Estimates, from a fitted model

Columns: ML-estimated band gap [eV]; ML-estimated Debye temperature [K]; ML-estimated shear modulus G [GPa]
Cd2Cu2ZrS5: 1.51, 260, 25.4
cadmium indium gallium telluride CdIn$_{27.6}$Ga$_{2.4}$Te$_{46}$: 1.04, 160, 12.9
As$_{2}$K$_{4}$O$_{7}$: 4.80, 280, 15.1
calcium oxide Ca$_{3}$O$_{4}$ [#135]: 4.61, 540, 54
rubidium sodium yttrium sulfide RbNa$_{3}$Y$_{2}$S$_{5}$: 3.22, 300, 22.7
Na$_{2}$SiIn$_{2}$Se$_{6}$: 2.64, 180, 10.7
YNiSb0.98As0.02: 0.16, 340, 55
PrYbS3: 1.74, 270, 35.3